Estimates for ideal, clean interfaces

[ML-predicted r2SCAN+rVV10] α-MoB (001) covered by L21 Co2FeAl (110): W_sep = 5.1 J/m^2
[ML-predicted r2SCAN+rVV10] tetragonal SnO2 (101) covered by orthorhombic RuB2 (001) (remark: this method failed a lab check: work of separation): W_sep = 2.3 J/m^2
[ML-predicted r2SCAN+rVV10] tetragonal MoSi2 (001) covered by cubic V3Sb (100): W_sep = 3.5 J/m^2
[ML-predicted r2SCAN+rVV10] Be (0001)/Si-terminated RuSi (111) stack (remark: this method has passed no lab check, and failed one on pairs that react): W_sep = 2.7 J/m^2
[ML-predicted r2SCAN+rVV10] orthorhombic V6Si5 (010) covered by fcc Au (110): W_sep = 3.5 J/m^2
[ML-predicted r2SCAN+rVV10] tetragonal Y2BiO2 (101) covered by tetragonal PdHg (101): W_sep = 1.1 J/m^2
[ML-predicted r2SCAN+rVV10] hexagonal PrBr3 (10-10) covered by fcc Co (111) (remark: this method failed a lab check: work of separation): W_sep = 0.6 J/m^2
[ML-predicted r2SCAN+rVV10] Pnnm PtGe2(101) on Im-3m Cr(100): W_sep = 2.8 J/m^2
[ML-predicted r2SCAN+rVV10] β-Mo2N (001) covered by NaCl-type HoS (100): W_sep = 2 J/m^2
[ML-predicted r2SCAN+rVV10] K (110)/ZnF2 (110) stack (remark: this method failed a lab check: a work of adhesion's change between two substrates): W_sep = 0.8 J/m^2
[ML-predicted r2SCAN+rVV10] P-3m1 Sc2C(0001) on Pm-3m Ti3AlN(100): W_sep = 2.5 J/m^2
[ML-predicted r2SCAN+rVV10] kesterite Cu2ZnSnS4 (100) covered by 413 MAX phase AlTi4N3 (0001) (remark: this method failed a lab check: work of separation): W_sep = 3.2 J/m^2
[ML-predicted r2SCAN+rVV10] P6/mmm HfB2(11-20) on I4/mmm Y2BiO2(001): W_sep = 2.7 J/m^2
[ML-predicted r2SCAN+rVV10] cubic ZnSe (110) covered by tetragonal Pb2ZrTiO6 (110) [perovskite (100)]: W_sep = 0.7 J/m^2
[ML-predicted r2SCAN+rVV10] Pm-3m SrHg(100) on P4/nmm PaAs2(001): W_sep = 1.4 J/m^2
[ML-predicted r2SCAN+rVV10] orthorhombic IrGe (011) covered by L12 ScRh3 (100): W_sep = 3.5 J/m^2